Crystal & Theory & Remark & Estimated band gap Eg excluding band-tail states [eV] \\
\hline
amorphous As17Sb24Te59 & ML-r2SCAN+D3 & a learned potential made the glass & 0.94 \\
amorphous Si31As27Se42 & ML-HSE06 hybrid DFT & a learned potential made the glass & 2.41 \\